Machine-learning estimates, not calculations

{"formula": "Fm-3m Ac(100) on F-43m GaAs(100)", "xc": "surrogate r2SCAN+rVV10", "remark": "this method failed a lab check: work of separation", "work of separation [J/m^2]": 2.71}
{"formula": "Bi (0001) on top of MnP-type PdSi (111)", "xc": "surrogate r2SCAN+rVV10", "remark": "this method has passed no lab check, and failed one on pairs that react", "work of separation [J/m^2]": 1}
{"formula": "TiO2 (110) (P42/mnm) covered by CaBr2 (010) (Pnnm)", "xc": "surrogate r2SCAN+rVV10", "work of separation [J/m^2]": 0.83}
{"formula": "Fddd BaAu2P4(001) on R-3m CaCN2(01-12)", "xc": "surrogate r2SCAN+rVV10", "work of separation [J/m^2]": 0.56}
{"formula": "RuGa2 (111) (Fddd) covered by Ag3Sn (100) (Pmmn)", "xc": "surrogate r2SCAN+rVV10", "remark": "this method failed a lab check: work of separation", "work of separation [J/m^2]": 1.76}
{"formula": "Hf2Si (101) (I4/mcm) covered by TmAu (111) (Pm-3m)", "xc": "surrogate r2SCAN+rVV10", "work of separation [J/m^2]": 2.93}
{"formula": "I4/mmm In(101) on Pm-3m SrHg(100)", "xc": "surrogate r2SCAN+rVV10", "work of separation [J/m^2]": 1.47}
{"formula": "LiZnN (100) (F-43m) covered by Li (100) (Im-3m)", "xc": "surrogate r2SCAN+rVV10", "remark": "this method failed a lab check: work of separation", "work of separation [J/m^2]": 1.47}
{"formula": "Fm-3m ThN(100) on Pm-3n Nb3Au(100)", "xc": "surrogate r2SCAN+rVV10", "work of separation [J/m^2]": 3.13}
{"formula": "I4/mcm Zr2Ni(110) on P42/mnm TiO2(101)", "xc": "surrogate r2SCAN+rVV10", "remark": "this method failed a lab check: work of separation", "work of separation [J/m^2]": 3.3}
{"formula": "Rb2P3 (111) (Fmmm) covered by RbNdSe2 (0001) (R-3m)", "xc": "surrogate r2SCAN+rVV10", "work of separation [J/m^2]": 0.3}
{"formula": "SnF4 (001) (I4/mmm) covered by WSi2 (001) (I4/mmm)", "xc": "surrogate r2SCAN+rVV10", "remark": "this method failed a lab check: work of separation", "work of separation [J/m^2]": 1.45}